Estimates, from a fitted model

Columns: ML-estimated energy gap [electron volts]; ML-estimated characteristic Debye temperature [K]
BaLaCuS3 = 2.38, 260
CsNd0.5La0.5Te2 = 2.31, 150
YPbO2Br = 3.53, 220
Sb0.95Bi0.05TeI = 1.11, 140
Cd0.02Pb0.98I2 = 2.51, 100
CeCa0.25Sr0.75SbO = 0.99, 240
C12N8Sc = 4.54, 350
Zn0.86Hg0.14Se = 1.75, 240
Bi3Nd2Sr3Br3O9 = 2.81, 240
Ba4Sb3S7.92ClO0.08 = 2.10, 210
Tl2Fe2Hg3SeS5 = 1.37, 160
RbTmSrSe3 = 3.13, 210
HgSc2S4 = 1.68, 260
Cd2SrN2 (No. 164) = 1.03, 350
AuKSe4 = 1.49, 150
Ba3S2O7 (No. 9) = 4.97, 290
Na3WS4Br = 3.03, 190
O2ScZn = 3.97, 480
GdB4In3O12 = 4.99, 480
CSNO = 3.28, 210
CsHoS3Zn = 3.31, 220
Al9NdO18B2 = 7.19, 730
Na2Sn5Pt2O15 = 2.56, 430
Li0.2Mg0.8F2 = 11.52, 590
KC5H5 = 4.13, 280
K2Re0.94Mn0.06H9 = 5.29, 260
NaLiHgS1.9Se0.1 = 2.05, 220
Sb0.16P1.84O3 (No. 56) = 4.71, 310
N5Ge3 = 3.18, 780
CdGeAg2Se4 = 1.42, 180
In2Tl2SeO3 = 1.94, 180
PbRuS2Br = 1.00, 180